Neural-network predictions for real and hypothetical materials (not first-principles results):

- RbNaCeF₆ in C2/m, monoclinic: ML-HSE06 predicted VBM–CBM gap 5.00 eV